Crystal  Space group  Functional  Result
rhombohedral B2 Mg1 O6 Te1  R-3, No. 148  ML-r²SCAN+U  shear modulus 72 GPa
CrN(100) (Fm-3m) on a ZrO2(111) (P21/c) substrate  -  ML-r²SCAN+rVV10 with HSE06 band edges  E_v(film) - E_v(substrate) 2.7 eV